| Formula | Method | Segregation free energy at grain boundaries (ΔF_seg) [eV] |
|---|---|---|
| Zn in Al at 700 K | ML-DFT (r2SCAN) | -0.16 |
| Nb in the Mo matrix (T = 800 K) | ML-DFT (r2SCAN) | -0.11 |
| Os in the Au matrix (T = 700 K) | ML-DFT (r2SCAN) | -0.10 |
| Ru in the Al matrix (T = 700 K) | ML-DFT (r2SCAN) | -0.48 |